Values estimated by a neural network for possibly hypothetical materials (not simulated directly)

Q: What does ML-r²SCAN, quasi-harmonic to first order give for Sm3YMn6SiGe6 [I4/mmm]?
A: The mean linear thermal expansion at 300 K by r2SCAN is 12.5 10⁻⁶/K.